Predictions of a model fitted to DFT for materials that may not exist:

[ML-HSE06] monoclinic strontium metavanadate in C2/m, No. 12, vanadium on the Sr site (remark: further charges may be stable): (-/0) acceptor level above the valence band = 3.56 eV